Surrogate-model predictions

1. Fm-3m Au(110) on Pbam Ru5Si3(100): estimated r²SCAN+rVV10 W$_{sep}$ 2.98 J/m^2
2. Fe(110) on SnO(001) (litharge structure): estimated r²SCAN+rVV10 (remark: this method failed a lab check: a work of adhesion's change between two substrates) W$_{sep}$ 1.81 J/m^2
3. tetragonal Pt$_{2}$Si(112) covered by full-Heusler Co$_{2}$FeAl(111): estimated r²SCAN+rVV10 W$_{sep}$ 3.47 J/m^2
4. cotunnite-type BaH$_{2}$(001) covered by CrB-type TaB(001): estimated r²SCAN+rVV10 (remark: this method failed a lab check: work of separation) W$_{sep}$ 1.53 J/m^2
5. Pm-3m MgPd(110) on I4/mmm TiAl3(112): estimated r²SCAN+rVV10 W$_{sep}$ 2.78 J/m^2
6. cubic ZnS(111)A covered by orthorhombic Pd$_{3}$Te$_{2}$(110): estimated r²SCAN+rVV10 (remark: this method failed a lab check: work of separation) W$_{sep}$ 1.14 J/m^2
7. hcp Er(0001) covered by hexagonal close-packed Os(0001): estimated r²SCAN+rVV10 W$_{sep}$ 4.39 J/m^2
8. tetragonal SrS$_{2}$(112) covered by cubic YPt$_{3}$(100): estimated r²SCAN+rVV10 (remark: this method failed a lab check: work of separation) W$_{sep}$ 1.8 J/m^2